Surrogate-model predictions for known or invented materials (not simulated directly)

CN₂SeTa (P3m1, trigonal) by ML-DFT-HSE06 -> estimated band gap 0.0 eV
Na₂Te (Pnma, orthorhombic) by ML-HSE06+D3 -> formation energy -1.1 eV per atom
Ga₈Pd (I4/mmm, tetragonal), (101) slab by ML-DFT-r2SCAN -> work function 4.2 eV
TiRh2Zn (Fm-3m) by ML-DFT-r2SCAN -> estimated band gap 0.0 eV
a-Ge₀.₁₂Si₀.₀₉As₀.₄₆Se₀.₃₃ by ML-DFT-HSE06 (remark: a learned potential made the glass) -> estimated gap without tail states 1.9 eV
Nb(110) on SrMoO₄(001) by ML-r2SCAN+rVV10 with HSE06 band edges -> electron barrier 0.7 eV
cubic PbTe(100) on tetragonal Zr₃GeO₈(001) by ML-r2SCAN+rVV10 (remark: this method failed a lab check) -> work of separation 0.4 J/m²
Al₃AsCs₄S₆ (P-1, triclinic), (110) slab, from the bulk band edges by ML-r2SCAN+rVV10 -> ionization energy 3.3 eV
Al₁₂Mo (Im-3, cubic) by ML-DFT-r2SCAN -> phonon-limited resistivity at 300 K 23 μΩ cm
CsNS2O4F2 (P21/c) by ML-DFT-r2SCAN -> electron effective mass 0.6 electron masses
FeCoB2 (Pmc21), (001) surface by an ML model of the study of adsorption in HSE06 (starting from r2SCAN's structures) -> adsorption energy of O by HSE06 -0.2 eV
FePd6 (R-3m) by ML-DFT-r2SCAN -> mean linear thermal expansion at 300 K 12 ppm/K